non-crystalline Si0.72Y0.2Al0.08OxNy (N/(N+O) = 0.21) was studied in ML-r2SCAN meta-GGA (remark: a learned potential made the glass), where its formation energy equals -2.65 eV/atom. non-crystalline Si0.48Ti0.21Ta0.17Al0.14OxNy (N/(N+O) = 0.23) was studied in ML-r2SCAN meta-GGA (remark: a learned potential made the glass), where its formation energy equals -2.48 eV/atom. Within ML-r2SCAN meta-GGA, non-crystalline Ge0.59Sr0.3Ta0.11OxNy (N/(N+O) = 0.35) (remark: a learned potential made the glass) is found to have a formation energy of -1.92 eV/atom. Within ML-r2SCAN+D3, non-crystalline Ge12Se70Si18 (remark: a learned potential made the glass) is found to have a formation energy of -0.28 eV/atom. Within ML-r2SCAN meta-GGA, non-crystalline Si0.42Sc0.3Ta0.18Al0.1OxNy (N/(N+O) = 0.23) (remark: a learned potential made the glass) is found to have a formation energy of -2.68 eV/atom. non-crystalline As20Ga9S50Si21 was studied in ML-r2SCAN+D3 (remark: a learned potential made the glass), where its formation energy equals -0.41 eV/atom. Within ML-r2SCAN meta-GGA, amorphous S81Sr19 oxynitride with 31% N (remark: a learned potential made the glass) is found to have a formation energy of -1.78 eV/atom. Within ML-r2SCAN+D3, non-crystalline Ge31Se69 (remark: a learned potential made the glass) is found to have a formation energy of -0.16 eV/atom. non-crystalline Ge7Sb28Si7Te58 was studied in ML-r2SCAN+D3 (remark: a learned potential made the glass), where its formation energy equals 0.02 eV/atom. non-crystalline Si0.52Al0.4Ti0.08OxNy (N/(N+O) = 0.3) was studied in ML-r2SCAN meta-GGA (remark: a learned potential made the glass), where its formation energy equals -2.38 eV/atom. Within ML-r2SCAN+D3, amorphous Sb15Te85 (remark: a learned potential made the glass) is found to have a formation energy of 0.07 eV/atom. Within ML-r2SCAN meta-GGA, amorphous Sb50Ti33Mg17 oxide (remark: a learned potential made the glass) is found to have a formation energy of -2.35 eV/atom. Within ML-r2SCAN+D3, non-crystalline As6S84Si10 (remark: a learned potential made the glass) is found to have a formation energy of -0.16 eV/atom. non-crystalline Al0.5Si0.29Sr0.21O1.54 was studied in ML-r2SCAN meta-GGA (remark: a learned potential made the glass), where its formation energy equals -3.14 eV/atom. Within ML-r2SCAN meta-GGA, non-crystalline Al0.51Y0.25Ta0.24O1.74 (remark: a learned potential made the glass) is found to have a formation energy of -3.26 eV/atom. Within ML-r2SCAN meta-GGA, amorphous Si58Al28Sc14 oxide (remark: a learned potential made the glass) is found to have a formation energy of -3.06 eV/atom.